# Machine-learning estimates for possibly hypothetical materials (not first-principles results)

ordered Mg0.5Zn0.5Se in R3m, interstitial aluminum atom, in the growth limit that most favours this defect
functional: ML-r2SCAN+rVV10 with HSE06 band edges
remark: further charges may be stable
formation energy (EF = Eg/2): 2.00 eV

amorphous AlSiLaOxNy (Al:Si:La = 46:46:8, O:N = 44:56)
functional: ML-r2SCAN+rVV10
remark: a learned potential made the glass
elastic modulus: 173 GPa

Na2Fe(TeO4)F3 in P21/m
functional: ML-r2SCAN+U
hole eff. mass: 5.9 m_0

orthorhombic SrBi2Ta2O9(100) covered by monoclinic Y2GeO5(20-1)
functional: ML-r2SCAN+rVV10
remark: this method failed a lab check
W_sep: 1.44 J m-2

single-layer SnSe2 contacted by Mo(110)
functional: ML-r2SCAN+rVV10
unrelaxed work of separation W_sep: 6.36 J m-2

a-Zr-Al-Ta-O (cation ratio Zr:Al:Ta = 50:29:21)
functional: ML-r2SCAN+rVV10
remark: a learned potential made the glass
gravimetric density: 5.65 g/cm3

Ti6AgIn5 in P-3m1
functional: ML-r2SCAN
predicted energy band gap: 0.00 eV

NaCaMnO4 in Cmcm
functional: ML-HSE06, on the structure from r2SCAN+U
high-frequency dielectric constant ε∞: 3.28

Ba2TiSiP4 in F222, missing titanium atom, in the growth limit that most favours this defect
functional: ML-r2SCAN with HSE06 band edges
remark: further charges may be stable
formation energy (EF = Eg/2): 1.78 eV

hexagonal VP(10-10) on top of cubic Li2O(111)
functional: ML-r2SCAN+rVV10 with HSE06 band edges
remark: this method failed a lab check
electron Schottky barrier: 5.37 eV

Sr7In8PbAu8 in P6/mmm, (11-22) slab
functional: ML-r2SCAN
γ_surf: 0.67 J m-2

monoclinic Ta2O5(110)/rhombohedral MgTiO3(0001) heterostructure
functional: ML-r2SCAN+rVV10 with HSE06 band edges
hole barrier from Ta2O5 into MgTiO3: 0.72 eV

Ca2In on InP(001)
functional: ML-r2SCAN
energy per unit interface area: -1.08 J m-2

CaScZn3 in P-1
functional: ML-r2SCAN
E_form: -0.27 eV/atom

Zn0.8125Cd0.1875S0.1875Se0.8125/MgS heterojunction on a (001) InAs substrate
functional: ML-HSE06+SOC
remark: this method failed a lab check
hole barrier from Zn0.8125Cd0.1875S0.1875Se0.8125 into MgS: 1.37 eV

amorphous Fe72Si19W9
functional: ML-r2SCAN
remark: a learned potential made the glass; the modulus is about 15% above a fully relaxed glass's
elastic modulus: 164 GPa